Surrogate-model predictions

Calculations on Nb(110)/Th$_2$N$_2$Te(102) with estimated r2SCAN+rVV10 (remark: this method failed a lab check: work of separation) yield a work of separation W$_{sep}$ of 1.7 J/m2. Calculations on Sr$_3$SnO(100)/ScB$_2$(11$\bar{2}$0) with estimated r2SCAN+rVV10 yield a work of separation W$_{sep}$ of 1.8 J/m2. Calculations on SrSn(111)/Ni(110) with estimated r2SCAN+rVV10 yield a work of separation W$_{sep}$ of 2.5 J/m2. With estimated r2SCAN+rVV10, we obtain for V(110)/PbWO$_4$(101) (remark: this method failed a lab check: a work of adhesion's change between two substrates) a work of separation W$_{sep}$ of 2.1 J/m2. With estimated r2SCAN+rVV10, we obtain for InGaSb$_2$(100) [zincblende (110)]/SiC(100) [F$\bar{4}$3m] a work of separation W$_{sep}$ of 2.9 J/m2. With estimated r2SCAN+rVV10, we obtain for Sr$_2$Nb$_5$O$_9$(001)/ScNi$_2$(111) a work of separation W$_{sep}$ of 2.8 J/m2. Calculations on TaB(010)/ZnAl$_2$S$_4$(100) with estimated r2SCAN+rVV10 (remark: this method failed a lab check: work of separation) yield a work of separation W$_{sep}$ of 2.7 J/m2. With estimated r2SCAN+rVV10, we obtain for Fm-3m Pt(110) on P-6m2 NbN(10-10) a work of separation W$_{sep}$ of 3.1 J/m2. Calculations on Fm-3m Ag(110) on P63/mcm Hf5Al3N(10-11) with estimated r2SCAN+rVV10 yield a work of separation W$_{sep}$ of 2.7 J/m2. With estimated r2SCAN+rVV10, we obtain for Hf$_2$Si(001)/V$_6$Si$_5$(110) a work of separation W$_{sep}$ of 4.2 J/m2. Calculations on YZn(100)/Pb(100) with estimated r2SCAN+rVV10 yield a work of separation W$_{sep}$ of 2.2 J/m2. With estimated r2SCAN+rVV10, we obtain for CoSn$_2$(101)/Ti(10$\bar{1}$0) a work of separation W$_{sep}$ of 3.3 J/m2. Calculations on NiSb$_2$(101)/VN(100) with estimated r2SCAN+rVV10 yield a work of separation W$_{sep}$ of 1.1 J/m2. With estimated r2SCAN+rVV10, we obtain for Pd$_7$Se$_2$(001)/CdCN$_2$(01$\bar{1}$2) (remark: this method failed a lab check: work of separation) a work of separation W$_{sep}$ of 0.8 J/m2. Calculations on Pnnm PtGe2(110) on P6/mmm LaGa2(10-12) with estimated r2SCAN+rVV10 yield a work of separation W$_{sep}$ of 2.4 J/m2. Calculations on Ni$_3$Si(111)/In(001) with estimated r2SCAN+rVV10 yield a work of separation W$_{sep}$ of 2.2 J/m2.